Learned estimates of DFT results for real and hypothetical materials (not first-principles results)

Task: estimate the ML-DFT (r2SCAN) result for Ba2Zn6In in P-3m1.
Answer: formation energy -0.2 eV per atom